These calculated values have been blurred a little, so none is exact.

The approximate r²SCAN result for the upper limit of the migration energy for three-dimensional diffusion of Li_i migration in ordered ferroelectric ZrHfO4 (1+ charge state) is about 3.2 eV.
The short answer is that the approximate r²SCAN upper limit of the migration energy for three-dimensional diffusion for La_i migration in ordered ferroelectric ZrHfO4 (3+ charge state) (remark: r2SCAN's barrier changed by -0.43 eV from the smaller supercell to the larger, so it may not be converged in the cell's size; In r2SCAN a form with the displaced host atom further from the guest, or the host further rearranged, lies up to 0.4 eV below the lowest compact form; The r2SCAN search in 96 sites also met a path whose top is at only about 2.9 eV; The lowest form's or the saddle's largest moves, in the smaller cell and then in HSE06, add up to over 0.8 Å, so HSE06's value is less sure) is about 4.76 eV.
Modelling Ge_i migration in rutile TiO2 (4+ charge state) (remark: The test that the top is a first-order saddle didn't settle) with approximate r²SCAN, one finds that the upper limit of the migration energy for three-dimensional diffusion is about 1.1 eV.
Approximate r²SCAN predicts the upper limit of the migration energy for three-dimensional diffusion for Ar_i migration in β-Ga2O3 (neutral charge state) to be about 2.7 eV.
Modelling Hf_i migration in θ-Al2O3 (2+ charge state) (remark: r2SCAN's barrier changed by +0.30 eV from the smaller supercell to the larger, so it may not be converged in the cell's size) with approximate r²SCAN, one finds that the upper limit of the migration energy for three-dimensional diffusion is about 3.39 eV.
Result for Sb_i migration in rutile GeO2 (5+ charge state), approximate r²SCAN level, upper limit of the migration energy for three-dimensional diffusion: 3.04 eV.
Entry for V_Ti-mediated Ge_Ti diffusion in C54 TiSi2: approximate r²SCAN upper limit of the migration energy for three-dimensional diffusion = 3.75 eV.
For a system consisting of Sn_i migration in wurtzite ZnO (2+ charge state), the approximate r²SCAN upper limit of the migration energy for three-dimensional diffusion is 1.30 eV.
The short answer is that the approximate r²SCAN upper limit of the migration energy for three-dimensional diffusion for Mn migration by the interstitial mechanism in La2O3 (P-3m1, hexagonal, charge +2, unpaired electrons: 5) (remark: The lowest form's or the saddle's largest moves, in the smaller cell and then in HSE06, add up to over 0.8 Å, so HSE06's value is less sure) is 1.81 eV.
For He_i migration in rutile SnO2 (neutral charge state), the upper limit of the migration energy for three-dimensional diffusion at the approximate r²SCAN level of theory is 1.15 eV.
For B_i migration in rhombohedral TaLiO3 (3+ charge state), the approximate r²SCAN upper limit of the migration energy for three-dimensional diffusion is about 0.7 eV.
The approximate r²SCAN number for the upper limit of the migration energy for three-dimensional diffusion of Ag_i migration in rutile GeO2 (2+ charge state, unpaired electrons: 1) is 1.63 eV.
